Machine-learning estimates for real and hypothetical materials (not simulated directly):

## HoOF (space group P4/nmm)
ML-r²SCAN results
static dielectric constant ε_0: 14.8

## Ag16CdBe7Ge8S32 (space group I-4)
ML-r²SCAN results
static dielectric constant ε_0: 9.3